Surrogate-model predictions

P6_3/mmc MoS2(0001) grown on P6_3mc GaN(0001)B was studied in surrogate r²SCAN+rVV10, where its work of separation equals 0.49 J/m². Within surrogate r²SCAN+rVV10, Cmcm YSi(010) grown on P-42_1c Pd4Se(110) is found to have a work of separation of 3.89 J/m².